Learned estimates of DFT results for known or invented materials:

[an ML model of a dielectric-dependent hybrid+SOC] junction between BaZrₓTi₁₋ₓO₃ (x = 0.75) and BaZrO₃ grown on LaScO₃(001) (remark: this method failed a lab check): ΔE_v (first layer relative to the second layer) = 0.18 eV
[ML-r²SCAN with HSE06's shift] glassy Si₀.₅₁B₀.₄₉OxNy (N/(N+O) = 0.35) (remark: a learned potential made the glass; this method failed a lab check): estimated Tauc optical gap = 5.31 eV
[ML-r²SCAN+rVV10] Rb₂Ag₂ZrTeS₃ (space group P1, no. 1): hole effective mass m_p* = 1.01 m_e
[ML-r²SCAN+rVV10] BiSb₃Te₆ (space group P2₁/m, no. 11): electron effective mass m* = 0.253 m_e
[ML-r2SCAN] FeAg₆Sb₂Pd₉Au₄ (space group Pmmm, no. 47): plasma frequency = 3.89 eV
[ML-HSE06] Pd₂Ag₃Au₄ (space group C2/m, no. 12): estimated band gap = 0.00 eV
[ML-r2SCAN] Zn3Os on amorphous ZrO2 (remark: a learned potential made the glass): work per unit area to separate the interface without relaxation = 1.14 J m⁻²
[ML-r2SCAN] Cu4TeSe5 (space group Pmmn) (remark: without LO-TO splitting): maximum zone-center phonon frequency (no LO-TO splitting) = 228 cm⁻¹